NaSbN2 (space group R-3m, No. 166)
functional: ML-r2SCAN+rVV10
hole mass: 1.40 m_e

InAlAs2(110) contacted by ReSi
functional: ML-r2SCAN
interface energy: 1.62 J/m²

PbTiO3/LaScO3 interface grown on SrTiO3(001)
functional: an ML model of a dielectric-dependent hybrid + SOC
remark: this method failed a lab check
electron barrier from the first layer into the second: 2.80 eV

CdSnSbAs(101) surface (space group Cc, No. 9)
functional: ML-RPBE
adsorption energy of H by RPBE: 0.07 eV